Machine-learning estimates, not calculations

monoclinic HfO2 (P21/c), Nb atom occupying a Hf lattice site adjacent to a Mo atom occupying a Hf lattice site
functional: ML-HSE
binding energy (positive if they attract) (Mo_Hf(0) + Nb_Hf(+1) → Mo_Hf–Nb_Hf(+1)): 0.03 eV

diamond cubic Si, Mn interstitial adjacent to a substitutional Pt impurity
functional: ML-HSE
binding energy (positive if they attract) (Fermi level at mid-gap): 1.27 eV

cassiterite (SnO2), S atom occupying an O lattice site adjacent to a Mg atom occupying a Sn lattice site
functional: ML-estimated HSE
remark: shallow levels aren't counted
transition level below conduction band (+2/0): 1.05 eV

zinc-blende GaAs, interstitial Te (Te(i)) diffusion, q = +2
functional: surrogate r²SCAN
migration barrier: 1.36 eV